compound & theory & result \\
\hline
xenon difluoride (110)/hexagonal molybdenum ditelluride (0001) & ML-r2SCAN+rVV10 with HSE06 band edges & valence-band edge of XeF2 above that of MoTe2 -2.9 eV \\
arsenic trisulfide (010)/tellurium (10-10) & ML-r2SCAN+rVV10 with HSE06 band edges & valence-band edge of As2S3 above that of Te -1.5 eV \\
SrCaSn (100)/SrP (10-10) & ML-r2SCAN+rVV10 with HSE06 band edges & valence-band edge of SrCaSn above that of SrP 0.5 eV \\
P4/nmm BiOCl(001) on Pm-3m BaZrO3(110) & ML-r2SCAN+rVV10 with HSE06 band edges & valence-band edge of BiOCl above that of BaZrO3 -1.1 eV \\
F-43m CdTe(110) on Fm-3m PbSe(111) & ML-r2SCAN+rVV10 with HSE06 band edges & valence-band edge of CdTe above that of PbSe -0.8 eV \\
zinc gallate (110)/cadmium silicon arsenide (110) & ML-r2SCAN+rVV10 with HSE06 band edges & valence-band edge of ZnGa2O4 above that of CdSiAs2 -3.1 eV \\
aluminum arsenide (110)/lanthanum tantalate (100) & ML-r2SCAN+rVV10 with HSE06 band edges & valence-band edge of AlAs above that of LaTaO4 3.7 eV \\
R-3m KLuS2(0001) on I4/mcm Ba3SiO5(112) & ML-r2SCAN+rVV10 with HSE06 band edges & valence-band edge of KLuS2 above that of Ba3SiO5 0.1 eV \\
tin dioxide (100)/sodium pentasulfide (110) & ML-r2SCAN+rVV10 with HSE06 band edges & valence-band edge of SnO2 above that of Na2S5 -2.5 eV \\
Fm-3m Ar(110) on P42/mnm SnO2(110) & ML-r2SCAN+rVV10 with HSE06 band edges & valence-band edge of Ar above that of SnO2 -2.2 eV \\
Fm-3m BaF2(110) on Pnma CaSnO3(010) & ML-r2SCAN+rVV10 with HSE06 band edges & valence-band edge of BaF2 above that of CaSnO3 -2.6 eV \\
Pnma CuSbS2(001) on P-3m1 Rb2PtC2(10-10) & ML-r2SCAN+rVV10 with HSE06 band edges & valence-band edge of CuSbS2 above that of Rb2PtC2 -1.3 eV \\
CaNb2O4 (100)/Bi2Al4O9 (010) & ML-r2SCAN+rVV10 with HSE06 band edges & valence-band edge of CaNb2O4 above that of Bi2Al4O9 3.1 eV \\
barium fluoride (111)/BaMg2P2 (0001) & ML-r2SCAN+rVV10 with HSE06 band edges & valence-band edge of BaF2 above that of BaMg2P2 -5.8 eV \\
strontium fluoride (111)/calcium titanate (010) & ML-r2SCAN+rVV10 with HSE06 band edges & valence-band edge of SrF2 above that of CaTiO3 -2.6 eV \\
cubic zirconia (110)/Ag3PSe4 (010) & ML-r2SCAN+rVV10 with HSE06 band edges & valence-band edge of ZrO2 above that of Ag3PSe4 -1.9 eV \\
F-43m BN(110) on I-42d CuInS2(110) & ML-r2SCAN+rVV10 with HSE06 band edges & valence-band edge of BN above that of CuInS2 -1.9 eV \\
ruthenium diphosphide (010)/beryllium oxide (11-20) & ML-r2SCAN+rVV10 with HSE06 band edges & valence-band edge of RuP2 above that of BeO 2.7 eV \\
strontium metaniobate (101)/calcium titanate (100) & ML-r2SCAN+rVV10 with HSE06 band edges & valence-band edge of SrNb2O6 above that of CaTiO3 -0.2 eV \\
P-43m Cu3NbS4(110) on P41212 TeO2(101) & ML-r2SCAN+rVV10 with HSE06 band edges & valence-band edge of Cu3NbS4 above that of TeO2 1.8 eV \\
magnesium oxide (100)/magnesium germanide (111) & ML-r2SCAN+rVV10 with HSE06 band edges & valence-band edge of MgO above that of Mg2Ge -4.1 eV \\
CaPtO3 (011)/scandium nitride (100) & ML-r2SCAN+rVV10 with HSE06 band edges & valence-band edge of CaPtO3 above that of ScN -1.4 eV \\
P42/ncm AuBr(001) on P4/nmm CaHI(001) & ML-r2SCAN+rVV10 with HSE06 band edges & valence-band edge of AuBr above that of CaHI 0.9 eV \\
cubic hafnium oxide (110)/tin telluride (110) & ML-r2SCAN+rVV10 with HSE06 band edges & valence-band edge of HfO2 above that of SnTe -3.8 eV \\